Values estimated by a neural network for materials that may not exist (not first-principles results):

[ML-r2SCAN+rVV10] stannite Cu2CdSnTe4 (001) with a cubic KCl (100) overlayer (remark: this method failed a lab check): work of separation = 0.28 J/m²
[ML-r²SCAN] Hf2ZrTaN (space group P4/mmm): predicted band gap = 0.00 eV
[ML-r2SCAN+rVV10, quasi-harmonic to first order] triclinic AlGaInSb3 (space group P-1): mean linear thermal expansion at 300 K by r2SCAN = 5.8 10⁻⁶/K
[ML-r²SCAN] rhombohedral MgCaBa (space group R3m): plasma frequency = 2.32 eV